{"compound": "NiIn2Te4", "space_group": "R-3m", "system": "(10-10) surface", "method": "ML-r2SCAN+rVV10", "ionization potential [eV]": 4.99}
{"compound": "(01-1) Y4Zr3O12 surface", "space_group": "No. 2", "method": "ML-DFT (r2SCAN)", "ionization potential [eV]": 6.28}
{"compound": "orthorhombic Cs2Se3(110)/tin selenide (100) [Pnma] junction", "method": "ML-r2SCAN+rVV10 with HSE06 band edges", "valence band offset ΔE_v (positive if lower in SnSe) [eV]": -0.26}
{"compound": "TaAg5", "space_group": "No. 65", "method": "ML-DFT (r2SCAN)", "estimated energy band gap [eV]": 0.00}